Machine-learning estimates for real and hypothetical materials (not first-principles results):

a film of amorphous Ca0.9Si0.1O1.1 on 4H-SiC was studied in ML-r2SCAN with hybrid band edges (remark: a learned potential made the glass; this method failed a lab check), where its CBO (barrier for electrons) equals -0.25 eV.

a film of amorphous B0.8Ge0.2O1.02N0.25 on 4H-SiC was studied in ML-r2SCAN with hybrid band edges (remark: a learned potential made the glass; this method failed a lab check), where its CBO (barrier for electrons) equals 2.68 eV.

a film of amorphous Ta0.8Al0.2O2.3 on Si was studied in ML-r2SCAN with hybrid band edges (remark: a learned potential made the glass; this method failed a lab check), where its CBO (barrier for electrons) equals 0.68 eV.

a film of amorphous Si2Y2O7 on SiGe3 was studied in ML-r2SCAN with hybrid band edges (remark: a learned potential made the glass; this method failed a lab check), where its CBO (barrier for electrons) equals 3.01 eV.